Surrogate-model predictions

RbTbSe2(10-11) covered by BaMg2Sb2(0001) / ML-r2SCAN+rVV10 / work of separation 0.44 J/m^2
AgYTe2(100) covered by YZn(100) / ML-r2SCAN+rVV10 (remark: this method failed a lab check: work of separation) / work of separation 1.79 J/m^2
RbTmO2(10-14) covered by Y6WO12(10-11) / ML-r2SCAN+rVV10 / work of separation 1.22 J/m^2
CoPt(001) covered by Ni3B(011) / ML-r2SCAN+rVV10 / work of separation 4.38 J/m^2